# Neural-network predictions for real and hypothetical materials

- monoclinic La2NSeF in C2/m, T = 300 K: ML-r2SCAN isotopically pure lattice thermal conductivity 3.21 W/(m K)
- orthorhombic Ge5Ga2N4 (010) surface in Cmce: ML-r2SCAN work function 4.73 eV
- In3Sn on top of a-HfO2: ML-r2SCAN (remark: a learned potential made the glass; this method failed a lab check) effective work function 4.03 eV
- orthorhombic CaW2Te6 (110) surface in Pmn2_1: ML-r2SCAN work function 4.76 eV
- Li2N3 in Cmc21, (010) surface, from the bulk band edges: ML-r2SCAN+rVV10 ionization energy 3.47 eV
- Ag(001) on ScB2(10−11) (aluminium diboride structure): ML-r2SCAN+rVV10 (remark: this method failed a lab check) work of separation 2.18 J/m²
- Au(111) on SnO2(100) (rutile structure): ML-r2SCAN+rVV10 with HSE06 band edges electron barrier -0.34 eV
- V2TlN in P63/mmc, (0001) surface: ML-r2SCAN surface energy 1.13 J/m2
- monoclinic LuVBi2 (100) surface in C2/m: ML-PBEsol surface energy 0.68 J/m2
- cubic CaNiH3 (110) surface in Pm-3m: ML-r2SCAN work function 3.38 eV
- orthorhombic Ta6Ga2Ge4P21 in Pbam, paired P-on-Ta and Ta-on-P antisites, charge: 0: ML-r2SCAN energy to exchange two nearby atoms 3.01 eV
- Td-MoTe2/germanium monosulfide monolayer: ML-r2SCAN+rVV10 with HSE06 band edges (remark: this method failed a lab check) electron barrier 1.64 eV
- In0.3125Ga0.6875As0.9375Sb0.0625/In0.1875Al0.8125As heterojunction, strained to Ge (110): ML-HSE06 + SOC (remark: this method failed a lab check) electron barrier from the first layer into the second 0.33 eV
- rhombohedral TlHf2V3O12 in R-3c, T = 300 K: ML-r2SCAN isotopically pure lattice thermal conductivity 1.09 W/(m K)
- tetragonal Zr25O30SeS19 (101) surface in I4: ML-r2SCAN surface energy 1.02 J/m2
- CrSiF6 in P-1, (010) surface: ML-r2SCAN+U+rVV10 ionization energy 6.04 eV